Surrogate-model predictions for materials that may not exist (not first-principles results).

ML-r2SCAN gives monoclinic Ta3Cu9Sb4Pd (space group Cm) a CIE L* of 77.0. ML-r2SCAN gives tetragonal BaMgIn3 (space group I4mm) a CIE L* of 80.9. ML-r2SCAN gives Pt3Ag2Sn (space group Cmmm) a CIE L* of 79.3. ML-r2SCAN predicts that Y2ZrNi2 (space group Immm) has a CIE L* of 80.4. ML-r2SCAN gives tetragonal YCo5Sn8Rh4 (space group P4/nmm) a CIE L* of 75.1. ML-r2SCAN gives YZn2Rh2 (space group P4/nmm) a CIE L* of 80.6. ML-r2SCAN predicts that cubic RhPdAs (space group F-43m) has a CIE L* of 76.6. ML-r2SCAN gives tetragonal Pd9AuAl2 (space group P4/mmm) a CIE L* of 82.9. ML-r2SCAN predicts that trigonal Ca2Y2Zn3InMo8 (space group P3m1) has a CIE L* of 79.8. ML-r2SCAN gives triclinic Ti2Nb4Al (space group P1) a CIE L* of 81.1. ML-r2SCAN gives Ga2Pd9Pt12Se2 (space group Pmna) a CIE L* of 84.4. ML-r2SCAN gives rhombohedral Hf4VIr2 (space group R-3m) a CIE L* of 74.7. ML-r2SCAN predicts that Zn8Sn14Sb14W7 (space group R-3m) has a CIE L* of 77.9. ML-r2SCAN gives tetragonal PbZr2As2 (space group I4/mmm) a CIE L* of 73.7. ML-r2SCAN gives Hf3CoSn6As4Rh3 (space group Cmme) a CIE L* of 77.9. ML-r2SCAN gives rhombohedral Ti3Al6Ga2NiRh4 (space group R3m) a CIE L* of 77.1. ML-r2SCAN predicts that cubic Sr2CaOsO6 (space group Fm-3m) has a CIE L* of 47.7. ML-r2SCAN predicts that tetragonal PrRu2Bi2 (space group P4/nmm) has a CIE L* of 75.9. ML-r2SCAN gives tetragonal TiMn2Co5 (space group I4/mmm) a CIE L* of 79.6. ML-r2SCAN predicts that Rh4AuCuGa2 (space group P4/mmm) has a CIE L* of 78.9. ML-r2SCAN predicts that ZrNi4Al8 (space group I4/mmm) has a CIE L* of 75.6. ML-r2SCAN gives orthorhombic Ti5Co3Ni11Pd2 (space group Amm2) a CIE L* of 84.0. ML-r2SCAN predicts that tetragonal Ti4VRh3 (space group I4/mmm) has a CIE L* of 81.8. ML-r2SCAN gives tetragonal La14CoIr9 (space group I-4) a CIE L* of 76.3. ML-r2SCAN gives Ba6In2Cu4Ag9 (space group C2/m) a CIE L* of 80.1. ML-r2SCAN predicts that tetragonal SrZrIr2Cr (space group I-4m2) has a CIE L* of 73.0. ML-r2SCAN predicts that BaGa2Si2 (space group Cmcm) has a CIE L* of 77.9. ML-r2SCAN gives tetragonal HfRu2Al5 (space group I4/mmm) a CIE L* of 76.7. ML-r2SCAN gives tetragonal Ca3PtAl2 (space group P4/mmm) a CIE L* of 81.1. ML-r2SCAN gives orthorhombic Ca3Al11 (space group Immm) a CIE L* of 84.6. ML-r2SCAN gives orthorhombic Ti4MoNi3 (space group Pmma) a CIE L* of 78.5. ML-r2SCAN gives tetragonal SrCo4B4 (space group P4_2/n) a CIE L* of 76.3.